Machine-learning estimates, not calculations

[ML-predicted r²SCAN+rVV10] P21/c NdSe2(100) on P4/nmm BiOBr(001): ideal work of separation = 0.3 J m⁻²
[ML-predicted r²SCAN+rVV10] P4/mmm MnAl(201) on Fm-3m InTe(111): ideal work of separation = 1.6 J m⁻²
[ML-predicted r²SCAN+rVV10] HoTl(100)/LaN(100) stack (remark: this method failed a lab check: work of separation): ideal work of separation = 2.3 J m⁻²
[ML-predicted r²SCAN+rVV10] WSe2(0001)/GaAsO4(0001) stack: ideal work of separation = 0.4 J m⁻²
[ML-predicted r²SCAN+rVV10] I41md NbAs(101) on Pnma PbBr2(001) (remark: this method failed a lab check: work of separation): ideal work of separation = 1 J m⁻²
[ML-predicted r²SCAN+rVV10] TlBr(100)/SiO2(001) [I-42d] stack: ideal work of separation = 0.5 J m⁻²
[ML-predicted r²SCAN+rVV10] WSi2(101)/MnTe(10-10) stack (remark: this method failed a lab check: work of separation): ideal work of separation = 1.2 J m⁻²
[ML-predicted r²SCAN+rVV10] IrO2(100)/LiRhO2(10-14) stack (remark: this method failed a lab check: work of separation): ideal work of separation = 2.4 J m⁻²
[ML-predicted r²SCAN+rVV10] NiAl(110) bonded to KCl(110) (remark: this method failed a lab check: a work of adhesion's change between two substrates): ideal work of separation = 0.4 J m⁻²
[ML-predicted r²SCAN+rVV10] W2B(211)/LaRh(010) stack: ideal work of separation = 2.8 J m⁻²
[ML-predicted r²SCAN+rVV10] Be(0001) on YTaO4(−111) (M′-fergusonite structure) (remark: this method failed a lab check: a work of adhesion's change between two substrates): ideal work of separation = 0.9 J m⁻²
[ML-predicted r²SCAN+rVV10] PbSb2O6(10-12)/CaCN2(01-12) stack: ideal work of separation = 1 J m⁻²